Surrogate-model predictions

* NiGe(001) [Pnma]/Os(0001) [P6₃/mmc] interface: estimated r2SCAN+rVV10 work of interfacial separation 3.46 J m⁻²
* NiGe(011) [Pnma]/TaRu(111) [P4/mmm] interface: estimated r2SCAN+rVV10 work of interfacial separation 3.87 J m⁻²
* K₃Sb(0001) [P6₃/mmc]/NaO(0001) [P6̄2m] interface: estimated r2SCAN+rVV10 work of interfacial separation 0.58 J m⁻²
* Co₂AlSi₂(011̄1) [P3̄m1]/HoNiSb(110) [F4̄3m] interface: estimated r2SCAN+rVV10 (remark: this method failed a lab check: work of separation) work of interfacial separation 2.23 J m⁻²
* TiC(100) [Fm3̄m]/Y₅Ge₃(101̄0) [P6₃/mcm] interface: estimated r2SCAN+rVV10 work of interfacial separation 2.13 J m⁻²
* Na(100) [Im3̄m]/BaAgSb(0001) [P6₃/mmc] interface: estimated r2SCAN+rVV10 (remark: this method failed a lab check: work of separation) work of interfacial separation 0.62 J m⁻²
* Cu₁₅Si₄(110) [I4̄3d]/CaBr₂(110) [Pnnm] interface: estimated r2SCAN+rVV10 (remark: this method failed a lab check: work of separation) work of interfacial separation 0.45 J m⁻²
* film of Ni(001) on VSi₂(112̄1): estimated r2SCAN+rVV10 (remark: this method has passed no lab check, and failed one on pairs that react) work of separation (WoS) 4.55 J m⁻²